Every entry in this file is a machine-learned estimate of what the listed functional would return, not a calculated or measured result. Some random noise has been added.

For Ge containing La on a host lattice site and Cd at a site normally held by Ge as nearest neighbours (remark: all defects neutral), ML-estimated HSE06 gives the pairwise binding energy as 0.9 eV.
ML-estimated HSE06 overall cluster binding energy (all species neutral, positive when more stable than the fully separated parts) for a dopant-vacancy complex of composition Se3NV in silicon: 10.91 eV.
The ML-estimated HSE06 value of the pair stabilization energy (energy saved by combining two neutral defects into a neutral complex) for the 1NN complex of Si at a site normally held by Ge with a single Li interstitial in Ge is 0.5 eV.
In this work, the neutral-interstitial binding energy for the defect in Ge made by adding one Cu atom in an interstitial position to a monovacancy with one Mg substituted in its first shell at the ML-estimated HSE06 level is about 2.30 eV.
In ML-estimated HSE06, the total binding energy (energy released on assembling the neutral cluster from isolated neutral defects) associated with a cluster of three Ga and one Be substituted next to a vacancy in silicon is about 5.2 eV.
If ML-estimated HSE06 is used for a single In atom replacing Si and Sn at a site normally held by Ge in adjacent positions in the SiGe lattice (remark: all defects neutral), the resulting pairwise binding energy is 0.05 eV.
The table lists the ML-estimated HSE06 binding energy (drop in energy from two distant neutral defects to one neutral pair) for the As-on-Si substitution in the first coordination shell of the Br_Ge substitutional defect in SiGe, ordered as zinc blende (the real alloy is random) as 1.5 eV.
Density functional theory with ML-estimated HSE06 puts the binding energy of the added interstitial for the Cl_i defect added to a single Sb2V defect in Si (Fd-3m) (remark: all defects neutral) at 3.4 eV.
The ML-estimated HSE06 prediction for the neutral complex binding energy of Hf occupying one Ge site directly beside the W-on-Ge substitution in SiGe, ordered as zinc blende (the real alloy is random) is 0.60 eV.
The neutral-interstitial binding energy that ML-estimated HSE06 assigns to the Ag_i defect held at a single SV defect in Ge (Fd-3m) is 3.2 eV.
For a substitutional vanadium atom immediately neighbouring C on the Si sublattice in silicon, we find the ML-estimated HSE06 binding energy (neutral pair relative to its separate neutral parts, positive if bound) to be about 1.3 eV.
Next is N substituting for Ge and the Be_Si substitutional defect side by side in SiGe (F-43m), where ML-estimated HSE06 puts the pair dissociation energy (energy needed to split the neutral pair into isolated neutral defects) at 1.8 eV.
The short answer is that the ML-estimated HSE06 binding energy (drop in energy from two distant neutral defects to one neutral pair) for an interstitial C atom next to an interstitial Cl atom in silicon is 0.9 eV.
Based on ML-estimated HSE06, the pair dissociation energy (energy needed to split the neutral pair into isolated neutral defects) for SiGe (F-43m) with the La_Si substitutional defect sitting right next to the P_Ge substitutional defect is estimated at 2.2 eV.
If you need the total vacancy-dopant binding energy for a vacancy decorated with two Sb and one As on adjacent substitutional sites in Ge (remark: all defects neutral), ML-estimated HSE06 gives 4.6 eV.
